Estimated by a model fitted to DFT

A copper interstitial beside an oxygen vacancy in monoclinic HfO2 in P21/c was studied in ML-HSE06, where its binding energy (positive if they attract) (v_O(0) + Cu_i(+1) → v_O–Cu_i(+1)) equals 1.59 eV.
A nearest-neighbor pair of a gallium interstitial and substitutional sodium on the gallium sublattice in wurtzite GaN in P63mc was studied in ML-estimated HSE06, where its binding energy, neutral complex from neutral partners equals 7.15 eV.
Within surrogate HSE06, Ga at a site normally held by Si in the first coordination shell of substitutional Br on the Si site in 4H-SiC is found to have an association energy for Br_Si(+2) + Ga_Si(-1) → Br_Si–Ga_Si(+1) of 0.97 eV.